Estimates from a network trained on simulations for known or invented materials:

| crystal | theory | remark | electron barrier from Si0.125Ge0.875 into Al0.5Ga0.5As0.3125Sb0.6875 [eV] |
|---|---|---|---|
| Si0.125Ge0.875/Al0.5Ga0.5As0.3125Sb0.6875 on Ge(110) | ML-HSE06+SOC | this method failed a lab check | -0.1 |